ML estimates (not calculations).

ML-r2SCAN+D3 run on a-SnGeSe (atomic ratio Sn:Ge:Se = 5:22:73) (remark: a learned potential made the glass) finished: energy of formation = -0.1 eV atom⁻¹
ML-r2SCAN+rVV10 with HSE06 band edges run on Au(100)–ML PbI2 interface (remark: this method failed a lab check) finished: n-type barrier height = 0.2 eV
ML-r2SCAN meta-GGA run on orthorhombic Ba2AlSi (space group Pmma) finished: modulus of rigidity (G) = 17 GPa
ML-r2SCAN+rVV10 run on Rb2O (space group Fm-3m) finished: predicted band-gap energy = 1.7 eV
ML-r2SCAN+rVV10 with HSE06 band edges run on Cmcm CrB(010) on a R-3m AgScO2(0001) substrate (remark: this method failed a lab check) finished: n-type barrier height = 2.4 eV
ML-r2SCAN with HSE06 band edges run on hexagonal Er3CuSnS7 (space group P6_3), antimony at the tin position, defect formation energy minimized over growth conditions (remark: further charges may be stable) finished: defect formation enthalpy with the Fermi energy at midgap = 1.0 eV
ML-r2SCAN with hybrid band edges run on amorphous In1O1.09N0.27 on 4H-SiC (remark: a learned potential made the glass; this method failed a lab check) finished: electron injection barrier = -1.8 eV
ML-r2SCAN meta-GGA run on Au2Ti6N5 (space group R-3m), neutral N vacancy, N-rich finished: formation enthalpy = 3.0 eV
an ML model of a learned potential run on a-Si17.2Al15La4.4O63.4 finished: ρ_mass = 3.0 g cm⁻³
ML-HSE06 hybrid DFT run on Mg2OS (space group I-42d), (001) surface, from the bulk band edges finished: ionization energy = 6.5 eV
ML-r2SCAN+U run on cubic KCuNiF6(110) surface (space group F-43m) finished: specific surface energy = 0.7 J/m^2
ML-r2SCAN meta-GGA run on trigonal Fe2Ni9Ag(10-11) surface (space group P-3m1) finished: specific surface energy = 2.2 J/m^2
ML-r2SCAN meta-GGA run on CdO (space group P63/mmc), (10-10) surface finished: specific surface energy = 0.9 J/m^2
ML-HSE06 hybrid DFT run on trigonal CaZnCoF6 (space group P-31c) finished: predicted band-gap energy = 5.2 eV
ML-r2SCAN meta-GGA run on amorphous Si94La6 oxynitride with 20% N (remark: a learned potential made the glass) finished: energy of formation = -2.5 eV atom⁻¹
ML-r2SCAN meta-GGA run on tetragonal FeGa5Si (space group P4/mmm) finished: predicted band-gap energy = 0.0 eV